Surrogate-model predictions for real and hypothetical materials (not simulated directly):

## In3GaGeTe4S2 [R3]
ML-DFT-r2SCAN results
formation energy per atom: -0.46 eV per atom

## rutile-type IrO2(101)/cubic BaF2(111) interface
ML-r²SCAN+rVV10 with HSE06 band edges results
remark: this method failed a lab check
electron barrier height: 3.63 eV

## CaZn3Sn2 [#12]
ML-DFT-r2SCAN results
remark: without LO-TO splitting
top zone-centre optical mode: 211 cm^-1

## 1L phosphorene contacted by NiAl(110)
ML-r²SCAN+rVV10 results
unrelaxed work of adhesion: 1.47 J/m2

## Sr2CeThAs4 [P2/m]
ML-DFT-HSE06 results
electronic dielectric constant: 12.2

## LaY4Ga2Bi3O15 [#5]
ML-r²SCAN0 results
static relative permittivity: 21.3

## Tl(0001) on CaZrO3(001) (orthorhombic perovskite structure)
ML-r²SCAN+rVV10 results
remark: this method failed a lab check
ideal work of separation (W_sep): 0.55 J/m2

## SrZnIn16Bi4 [#71], (103) surface plane
ML-DFT-r2SCAN results
electron work function: 3.91 eV

## ordered La6SiP2Se0.75S2.25 [#12]
ML-DFT-HSE06 results
predicted E_gap: 0.00 eV

## VMoB2 [#38], (111) surface plane
ML-DFT-r2SCAN results
energy of hydrogen adsorption with the regularized-restored SCAN (r²SCAN) functional: -0.57 eV

## 1L BiOI contacted by NiSi2(111)
ML-r²SCAN+rVV10 results
unrelaxed work of adhesion: 0.28 J/m2

## trigonal SnS2(0001) grown on cubic InP(110)
ML-r²SCAN+rVV10 with HSE06 band edges results
valence band offset E_v(SnS2) − E_v(InP): -1.48 eV

## La2RhN [#38]
ML-DFT-r2SCAN results
G: 27.7 GPa

## Zr6TiFe2O16 [#2]
ML-DFT-r2SCAN results
G: 75 GPa

## amorphous aluminum lanthanum germanium oxide (Al0.55La0.4Ge0.05O1.525)
ML-DFT-r2SCAN results
remark: a learned potential made the glass
predicted band gap including tail states: 4.11 eV

## SiF4 [C2/c]
ML-DFT-HSE06 results
predicted E_gap: 9.87 eV

## MgSnAs2 [#122], Sm atom occupying a Mg lattice site
ML-r²SCAN+rVV10 with HSE06 band edges results
remark: further charges may be stable; 4f levels left out
(+1/0) thermodynamic transition level above the valence band edge: 1.32 eV

## SrSi2Ni4Ge6 [#139]
ML-DFT-r2SCAN results
room-temperature resistivity: 33.3 micro-ohm cm

## 1L BiOI contacted by 1T-TaSe2
ML-r²SCAN+rVV10 results
unrelaxed work of adhesion: 0.24 J/m2

## Mg2Zr3N5 [#71], (121) surface plane
ML-RPBE results
RPBE-calculated adsorption energy E_ads for OH: -1.01 eV

## Pb0.5Sr0.5SnO3–YScO3 heterointerface grown on PbZrO3(001)
an ML model of a dielectric-dependent hybrid + SOC results
remark: this method failed a lab check
valence band offset E_v(Sr0.5Pb0.5SnO3) − E_v(YScO3): 0.30 eV

## Sr4PtAg3 [#25]
ML-DFT-r2SCAN results
formation energy per atom: -0.43 eV per atom

## MoTiGa3 [#221]
ML-DFT-r2SCAN results
predicted E_gap: 0.00 eV

## amorphous silicon lanthanum yttrium strontium oxide (Si0.51La0.27Y0.14Sr0.08O1.715)
ML-DFT-r2SCAN results
remark: a learned potential made the glass
predicted band gap including tail states: 4.55 eV

## Rb2HfTe3 [C2/c]
ML-r²SCAN and r²SCAN+rVV10 results
static relative permittivity: 11.1

## La10Te19 [P42/n], (001) surface
an ML model of the study of adsorption in HSE06+D4 (starting from r²SCAN+rVV10's structures) results
HSE06-D4 E_ad of H: 0.44 eV

## ScInO3 [#62], Mg atom occupying a Sc lattice site, optimal growth conditions for forming the defect
ML-r²SCAN with HSE06 band edges results
remark: further charges may be stable
formation energy (E_F = E_g/2): 0.35 eV

## HgCd2Te2Se [Cmc21], Br on Te's site
ML-DFT-HSE06 results
remark: further charges may be stable
(+1/0) thermodynamic transition level above the valence band edge: 0.99 eV

## BaInSn [#194]
ML-DFT-r2SCAN results
predicted E_gap: 0.00 eV

## TaVO4 [#14], (10-1) surface plane, from the bulk band edges
ML-r²SCAN+U results
ionisation energy: 6.31 eV

## a-NbSiSrON (15.7 at.% Nb, 14.2 at.% Si, 7.5 at.% Sr, 37.6 at.% O and 25 at.% N)
ML-DFT-HSE06 results
remark: a learned potential made the glass
predicted band gap including tail states: 3.12 eV

## W(110) in contact with ZnWO4(010)
ML-r²SCAN+rVV10 with HSE06 band edges results
electron barrier height: 0.36 eV